About these data: all values are estimated by a machine-learned model of the named method and are neither calculated nor measured. Some random noise has been added.

Note on interstitial S next to interstitial Zn in diamond cubic Si (Fd-3m): binding energy (positive if they attract) (between neutral defects) with surrogate HSE06 hybrid DFT is 1.3 eV.
The interstitial detachment energy (cost of moving the added interstitial far from the cluster, all species neutral) that surrogate HSE06 hybrid DFT assigns to an extra Li atom between lattice sites added to a complex of one vacancy and one In on adjoining lattice sites in diamond-cubic Ge (Fd-3m) is 1.3 eV.
Turning to a substitutional W dopant next to an interstitial Cl atom in diamond-cubic germanium (#227), the surrogate HSE06 hybrid DFT binding energy (positive if they attract) (between neutral defects) amounts to about 1.3 eV.
The surrogate HSE06 hybrid DFT prediction for the complex binding energy for neutral defects (energy cost of separating the pair) of a defect pair of a substitutional antimony impurity and a substitutional vanadium impurity in silicon-I is 0.85 eV.
With exchange and correlation described by surrogate HSE06 hybrid DFT, the binding energy of the complex for neutral defects (energy released on pairing) for the B interstitial neighboring Ca at a substitutional site in diamond cubic Si is about 3.50 eV.
Modelling the (Ba_Si + S_Si) complex in diamond cubic elemental silicon (No. 227) with surrogate HSE06 hybrid DFT, one finds that the pair binding energy (neutral pair from neutral constituents, > 0 is attractive) is 3.12 eV.
Evaluating the binding energy E<sub>b</sub> (> 0 is attractive) for neutral pair from neutral constituents for substitutional B neighboring substitutional Y (B<sub>Ge</sub>–Y<sub>Ge</sub>) in Ge with surrogate HSE06 hybrid DFT gives 1.0 eV.
[surrogate HSE06 hybrid DFT] The pairing energy (neutral pair from neutral constituents, > 0 is attractive) for the Pd interstitial next to the Zn interstitial in zinc blende Si₀.₅Ge₀.₅ (an ordered alloy) is 1.4 eV.
As for the TeSe3V complex in diamond cubic Si, the total binding energy (energy released on assembling the neutral cluster from isolated neutral defects) with surrogate HSE06 hybrid DFT comes out at 11.0 eV.
With surrogate HSE06 hybrid DFT, the binding energy (positive if they attract) (between neutral defects) for a vacancy of Ge next to interstitial Na in zinc-blende SiGe (F-43m, an ordered alloy) is 0.9 eV.
Question: For the complex formed by an iron substitutional on germanium and an aluminum substitutional on germanium in zinc-blende SiGe (an ordered alloy), what is the E$_{b}$ (isolated defects minus complex) for neutral defects in surrogate HSE06 hybrid DFT? Answer: 0.03 eV.
The short answer is that the surrogate HSE06 hybrid DFT interstitial trapping energy for Ru at an interstitial site held at the vacancy-dopant cluster Ga4V in germanium (remark: all defects neutral) is 2.9 eV.
Evaluating the E_b (energy released on pairing) for neutral pair from neutral constituents for Mo_Si–Ge_Si in Si-I with surrogate HSE06 hybrid DFT gives 0.1 eV.
Evaluating the cluster binding energy (isolated neutral vacancy and dopants minus the neutral cluster) for the ZnN3V cluster in diamond-cubic Ge (Fd-3m) with surrogate HSE06 hybrid DFT gives 6.0 eV.
